Machine-learning estimates, not calculations

surrogate r²SCAN predicts that Mn hopping between interstitial positions in ZnTe (q=0) has a migration barrier of 0.32 eV.